Q: What does ML-HSE give for La4PdS7 (C2/m)?
A: The estimated band gap is 0.5 eV.

Q: What does ML-HSEsol give for As1 Ga3 H3 N3 (Cmc2_1)?
A: The estimated band gap is 3.1 eV.

Q: What does ML-evGW0 give for Al1 P1 Si1 (P3m1)?
A: The estimated band gap is 2.0 eV.

Q: What does ML-HSE give for Rb3SbTe4S2 (P-1)?
A: The estimated band gap is 1.6 eV.